1. film of rhombohedral RbTbS2(10-11) on hexagonal WSe2(0001): ML-r2SCAN+rVV10 with HSE06 band edges (remark: 4f levels left out) valence offset (film less substrate) -0.39 eV
2. Pnma BaCu2S2(100) on I4/mmm Nd2O2Te(103): ML-r2SCAN+rVV10 with HSE06 band edges (remark: 4f levels left out) valence offset (film less substrate) 0.02 eV
3. R-3m SrZrN2(10-14) on Pnma GeSe(100): ML-r2SCAN+rVV10 with HSE06 band edges valence offset (film less substrate) -0.46 eV
4. film of orthorhombic KAuO2(010) on orthorhombic MgGeN2(100): ML-r2SCAN+rVV10 with HSE06 band edges valence offset (film less substrate) 0.95 eV
5. Cmce P(010) on Pm-3m Ca3PN(100): ML-r2SCAN+rVV10 with HSE06 band edges valence offset (film less substrate) 0.10 eV
6. Pm-3m Sr3BiN(110) on Cm AlGa3N4(010) [wurtzite (11-20)]: ML-r2SCAN+rVV10 with HSE06 band edges valence offset (film less substrate) 2.82 eV
7. I41/a BaWO4(001) on Fm-3m MgO(100): ML-r2SCAN+rVV10 with HSE06 band edges valence offset (film less substrate) -1.74 eV
8. film of cubic InAs(110) on chalcopyrite CuAlTe2(110): ML-r2SCAN+rVV10 with HSE06 band edges valence offset (film less substrate) 0.08 eV
9. film of rhombohedral TlBiS2(10-14) on tetragonal SnO2(100): ML-r2SCAN+rVV10 with HSE06 band edges valence offset (film less substrate) 3.14 eV
10. film of hexagonal CdSe(11-20) on HfO2(010) [Pbca]: ML-r2SCAN+rVV10 with HSE06 band edges valence offset (film less substrate) 2.45 eV
11. film of chalcopyrite CuAlTe2(110) on CaB4O7(110) [C2/c]: ML-r2SCAN+rVV10 with HSE06 band edges valence offset (film less substrate) 3.99 eV
12. film of scheelite CaWO4(001) on orthorhombic PbZrO3(001): ML-r2SCAN+rVV10 with HSE06 band edges valence offset (film less substrate) -2.05 eV
13. film of pyrochlore Ca2Ta2O7(110) on cubic InSb(111)A: ML-r2SCAN+rVV10 with HSE06 band edges valence offset (film less substrate) -2.51 eV
14. film of tetragonal La2Pd2O5(100) on tetragonal TeO2(110): ML-r2SCAN+rVV10 with HSE06 band edges valence offset (film less substrate) 0.49 eV
15. film of orthorhombic CsS(101) on thortveitite-type Lu2Si2O7(110): ML-r2SCAN+rVV10 with HSE06 band edges valence offset (film less substrate) 2.61 eV
16. film of tetragonal Ba3SiO5(001) on cubic GaN(110): ML-r2SCAN+rVV10 with HSE06 band edges valence offset (film less substrate) 0.39 eV
17. film of hexagonal AlN(10-10) on orthorhombic YCuS2(100): ML-r2SCAN+rVV10 with HSE06 band edges valence offset (film less substrate) -1.41 eV
18. film of monoclinic ScAl3N4(010) [wurtzite (11-20)] on orthorhombic CaNb2O4(010): ML-r2SCAN+rVV10 with HSE06 band edges valence offset (film less substrate) -3.75 eV
19. film of half-Heusler ZrCoBi(110) on hexagonal MoSe2(0001), lattice match 2: ML-r2SCAN+rVV10 with HSE06 band edges valence offset (film less substrate) 0.42 eV
20. film of orthorhombic KO(010) on monoclinic Lu2SiO5(10-1): ML-r2SCAN+rVV10 with HSE06 band edges valence offset (film less substrate) 2.00 eV
21. C2/c Y2SiO5(10-1) on I4/mmm Ba2ZrO4(110), fit 2: ML-r2SCAN+rVV10 with HSE06 band edges valence offset (film less substrate) -1.07 eV
22. film of hexagonal BN(0001) on orthorhombic V2MoO8(010): ML-r2SCAN+rVV10 with HSE06 band edges valence offset (film less substrate) 1.00 eV
23. film of hexagonal CdS(11-20) on tetragonal ZrO2(100), lattice match 2: ML-r2SCAN+rVV10 with HSE06 band edges valence offset (film less substrate) 1.68 eV
24. film of cubic LaP(100) on rhombohedral Bi2GeTe4(0001): ML-r2SCAN+rVV10 with HSE06 band edges valence offset (film less substrate) 0.71 eV
25. R-3m RbHoO2(10-11) on Fm-3m NaF(100): ML-r2SCAN+rVV10 with HSE06 band edges (remark: 4f levels left out) valence offset (film less substrate) 3.18 eV
26. film of hexagonal InN(10-10) on orthorhombic BaAu2P4(001): ML-r2SCAN+rVV10 with HSE06 band edges valence offset (film less substrate) -1.04 eV
27. film of hexagonal InN(10-10) on cubic BaSnO3(100): ML-r2SCAN+rVV10 with HSE06 band edges valence offset (film less substrate) 1.34 eV
28. film of cubic CdF2(111) on monoclinic ZrS3(001): ML-r2SCAN+rVV10 with HSE06 band edges valence offset (film less substrate) -2.63 eV
29. film of monoclinic XeF4(100) on cubic SnTe(110): ML-r2SCAN+rVV10 with HSE06 band edges valence offset (film less substrate) -3.33 eV
30. film of trigonal BaMg2Sb2(10-11) on hexagonal AgCoO2(0001): ML-r2SCAN+rVV10 with HSE06 band edges valence offset (film less substrate) 1.05 eV
31. film of hexagonal KSnAs(10-10) on SnSe(100) [Pnma]: ML-r2SCAN+rVV10 with HSE06 band edges valence offset (film less substrate) 1.09 eV
32. film of rock-salt KF(100) on hexagonal MoO2(0001): ML-r2SCAN+rVV10 with HSE06 band edges valence offset (film less substrate) -1.69 eV